Estimated by a model fitted to DFT

When P-3m1 La2O3(0001) with a P212121 Ag2GeO3(010) overlayer is calculated with ML-r²SCAN+rVV10, the work of separation is 1.28 J/m².
When Fm-3m Pt(100) on Fm-3m SrPo(100) is calculated with ML-r²SCAN+rVV10 (remark: this method failed a lab check: work of separation), the work of separation is 1.94 J/m².
We ran ML-r²SCAN+rVV10 on Pnma SrSnO3(001) with a Pm-3m SrMg(110) overlayer (remark: this method failed a lab check: work of separation) and found that its work of separation is 2.68 J/m².
When C2/m CuAl(001) with a Fm-3m Ir(111) overlayer is calculated with ML-r²SCAN+rVV10, the work of separation is 4.43 J/m².
When P6/mmm LaGa2(10-11) on P-3m1 TiTe2(0001) is calculated with ML-r²SCAN+rVV10, the work of separation is 0.88 J/m².
When Cmcm YSi(111) on Im-3m Fe(111) is calculated with ML-r²SCAN+rVV10, the work of separation is 3.14 J/m².
We ran ML-r²SCAN+rVV10 on Pm-3m ScAl3(111) with a P63/mmc Pt2B(0001) overlayer and found that its work of separation is 4.23 J/m².
When P4/nmm PrOBr(001) with a P63/mmc Nb2GaC(0001) overlayer is calculated with ML-r²SCAN+rVV10 (remark: this method failed a lab check: work of separation), the work of separation is 0.82 J/m².
We ran ML-r²SCAN+rVV10 on Pnma SrCaGe(100) with a R-3m KLaTe2(10-14) overlayer and found that its work of separation is 0.64 J/m².
We ran ML-r²SCAN+rVV10 on Pm-3m PdCu3(100) with a Fd-3m LaRh2(100) overlayer and found that its work of separation is 3.42 J/m².
When F-43m AlSb(100) with a Fm-3m ScSe(100) overlayer is calculated with ML-r²SCAN+rVV10 (remark: this method failed a lab check: work of separation), the work of separation is 0.94 J/m².
When Fd-3m YPt2(110) on P6/mmm SrAg5(11-21) is calculated with ML-r²SCAN+rVV10, the work of separation is 2.4 J/m².
We ran ML-r²SCAN+rVV10 on Y(0001) in contact with Sr-ended SrZrO3(010) (orthorhombic perovskite structure) (remark: this method failed a lab check: a work of adhesion's change between two substrates) and found that its work of separation is 1.48 J/m².
We ran ML-r²SCAN+rVV10 on P63/mmc Hf(10-11) with a Fm-3m Al(111) overlayer and found that its work of separation is 3.14 J/m².
We ran ML-r²SCAN+rVV10 on I-42d SiO2(110) with a Pbcn CaNb2O6(010) overlayer and found that its work of separation is 2.03 J/m².
When Cmcm CrB(010) with a P6/mmm LaCu2(0001) overlayer is calculated with ML-r²SCAN+rVV10, the work of separation is 3.79 J/m².